ML estimates for known or invented materials (not simulated directly):

| Compound | Method | Remark | Formation energy [eV/atom] |
|---|---|---|---|
| glassy 58HfO2-32SiO2-10MgO (mol%) | ML-r²SCAN+rVV10 | a learned potential made the glass | -3.4 |
| amorphous Sr43Fe28Si24B5 oxide | ML-r²SCAN+rVV10 | a learned potential made the glass | -2.9 |
| glassy Zr32As46Se22 | ML-r²SCAN+rVV10 | a learned potential made the glass | -0.9 |
| glassy 68HfO2-32PbO (mol%) | ML-r²SCAN+rVV10 | a learned potential made the glass | -3.1 |
| amorphous Sn62Hf24Zn14 oxide | ML-r²SCAN+rVV10 | a learned potential made the glass | -2.2 |
| glassy 58ZnO-22SiO2-20SnO2 (mol%) | ML-r²SCAN+rVV10 | a learned potential made the glass | -2.0 |
| Al0.84Sr0.16O0.21N0.8 glass | ML-r²SCAN+rVV10 | a learned potential made the glass | -1.7 |
| amorphous Ge54Si19W15S12 oxide | ML-r²SCAN+rVV10 | a learned potential made the glass | -2.0 |
| glassy Ge10Sb41Se18S31 | ML-r²SCAN+rVV10 | a learned potential made the glass | -0.1 |
| glassy Ge15P13Te46Se26 | ML-r²SCAN+rVV10 | a learned potential made the glass | 0.0 |
| non-crystalline La64Zr24Fe12 | ML-r²SCAN | a learned potential made the glass | 0.1 |
| glassy 78ZrO2·22MgO | ML-r²SCAN+rVV10 | a learned potential made the glass | -3.5 |